cubic CoAl(110) on cubic SrSe(100), lattice match 2 / ML-r2SCAN+rVV10 with HSE06 band edges (remark: this method failed a lab check) / electron Schottky barrier: 0.83 eV